Machine-learning estimates, not calculations

Crystal; Space group; Case; Functional; Remark; Result
4H-SiC; #186; defect pair of a H interstitial and a Sc atom occupying a Si lattice site (H_{i}–Sc_{Si}); surrogate HSE06; shallow levels aren't counted; transition level above valence band (0/-2) 2.62 eV
monoclinic HfO2; -; defect pair of a Si atom occupying an O lattice site and a Nb atom occupying a Hf lattice site (Si_{O}–Nb_{Hf}); ML-estimated HSE06; shallow levels aren't counted; transition level above valence band (-1/-2) 4.68 eV